Estimates for ideal, clean interfaces

When Pm3̄m KTaO₃(110) on Pnma Ca₃AsN(100) is calculated with ML-predicted r²SCAN+rVV10, the separation work is 1.1 J m⁻².